crystal & space group & theory & remark & result \\
\hline
(10$\bar{1}$1)-oriented rhombohedral Zr$_4$YbLa$_3$O$_{14}$ surface & R$\bar{3}$m & an ML model of the study of adsorption in HSE06+D4 (starting from r2SCAN's structures) & - & adsorption energy of OH by HSE06+D4 0.08 eV \\
cubic AlAu$_2$ & Fm$\bar{3}$m & ML-PBEsol & - & shear modulus 22.7 GPa \\
rhombohedral Bi$_4$TlK$_5$Se$_2$S$_8$ & R$\bar{3}$m & ML-HSE06 & - & predicted band gap 1.42 eV \\
Fe5Si3 on Si(111), with segregated Cl & - & ML-r²SCAN & - & interface energy 1.24 J/m² \\
Si$_{1-x}$Ge$_x$ (x = 0.71875)/Si$_{1-x}$Ge$_x$ (x = 0.3125) interface, coherently strained to (110)-oriented GaAs & - & ML-HSE06+SOC & this method failed a lab check & hole barrier from the first layer into the second 0.24 eV \\
rhombohedral Sb$_2$Te$_2$Se (0001)/hexagonal molybdenum monocarbide (10$\bar{1}$1) interface, lattice match 2 & - & ML-r2SCAN+rVV10 & this method failed a lab check & work of separation 1.47 J/m² \\
monoclinic In$_2$TlP$_3$S$_{12}$ & C2 & ML-r2SCAN+rVV10 and HSE06 & - & electronic permittivity 5.56 \\
a-SiO$_2$/a-HfO$_2$ interface with Pa–Sm oxide interlayer (cation ratio 75:25) & - & ML-r²SCAN & a learned potential made the glass; this method failed a lab check; the HfO2 is largely crystalline & threshold shift -0.199 V \\